Surrogate-model predictions

- P63mc MoN(11-20) on P213 RhSi(111): ML-estimated r2SCAN+rVV10 interface separation energy 3.5 J/m^2
- SiO2(100) [I-42d] with a LaPb3(100) [Pm-3m] overlayer: ML-estimated r2SCAN+rVV10 (remark: this method failed a lab check: work of separation) interface separation energy 1.95 J/m^2